Predictions of a model fitted to DFT for possibly hypothetical materials

an ML model of a dielectric-dependent hybrid with spin–orbit coupling gives Ba0.5Ca0.5HfO3/PbTiO3 on PrScO3(001) (remark: this method failed a lab check) a conduction band offset E_c(PbTiO₃) − E_c(Ba₀.₅Ca₀.₅HfO₃) of -2.16 eV. an ML model of a dielectric-dependent hybrid with spin–orbit coupling gives a Ba₀.₅Pb₀.₅HfO₃/La₀.₅Y₀.₅ScO₃ heterostructure, strained to BaSn₀.₇₅Ge₀.₂₅O₃ (001) (remark: this method failed a lab check) a conduction band offset E_c(La₀.₅Y₀.₅ScO₃) − E_c(Ba₀.₅Pb₀.₅HfO₃) of 1.62 eV. an ML model of a dielectric-dependent hybrid with spin–orbit coupling gives La0.5Y0.5Al0.25Sc0.75O3/LaSc0.75In0.25O3 on PbSn0.5Ti0.5O3(001) (remark: this method failed a lab check) a conduction band offset E_c(LaSc₀.₇₅In₀.₂₅O₃) − E_c(La₀.₅Y₀.₅Al₀.₂₅Sc₀.₇₅O₃) of 0.10 eV. an ML model of a dielectric-dependent hybrid with spin–orbit coupling predicts that a β-Al₁.₂₅Ga₀.₇₅O₃/β-Al₀.₇₅In₀.₅Ga₀.₇₅O₃ heterostructure, strained to β-Ga₂O₃ (001) (remark: this method failed a lab check) has a conduction band offset E_c(β-Al₀.₇₅In₀.₅Ga₀.₇₅O₃) − E_c(β-Al₁.₂₅Ga₀.₇₅O₃) of -1.04 eV. an ML model of a dielectric-dependent hybrid with spin–orbit coupling gives a β-Al₀.₇₅Ga₁.₂₅O₃/β-In₀.₂₅Ga₁.₇₅O₃ heterostructure, strained to β-In₀.₅Ga₁.₅O₃ (−201) (remark: this method failed a lab check) a conduction band offset E_c(β-In₀.₂₅Ga₁.₇₅O₃) − E_c(β-Al₀.₇₅Ga₁.₂₅O₃) of -0.52 eV. an ML model of a dielectric-dependent hybrid with spin–orbit coupling gives β-In0.5Ga1.5O3/β-Al0.75In0.25GaO3 on β-Al0.75In0.5Ga0.75O3(−201) (remark: this method failed a lab check) a conduction band offset E_c(β-Al₀.₇₅In₀.₂₅GaO₃) − E_c(β-In₀.₅Ga₁.₅O₃) of 0.56 eV. an ML model of a dielectric-dependent hybrid with spin–orbit coupling predicts that K0.5Ag0.5SbO3/SrZr0.25Sn0.75O3 on Sr0.5Pb0.5HfO3(001) (remark: this method failed a lab check) has a conduction band offset E_c(SrZr₀.₂₅Sn₀.₇₅O₃) − E_c(K₀.₅Ag₀.₅SbO₃) of 3.20 eV. an ML model of a dielectric-dependent hybrid with spin–orbit coupling predicts that a KTaO₃/BaSnO₃ heterostructure, strained to SrTiO₃ (001) (remark: this method failed a lab check) has a conduction band offset E_c(BaSnO₃) − E_c(KTaO₃) of -0.29 eV.